| formula | symmetry | theory | remark | result |
|---|---|---|---|---|
| Mg2ZnBi2 | Ibam | ML-DFT-r2SCAN | - | phonon-limited resistivity at 300 K 69 μΩ cm |
| amorphous Y62As38 oxynitride with 14% N | - | ML-DFT-r2SCAN | a learned potential made the glass | estimated gap with tail states 3.3 eV |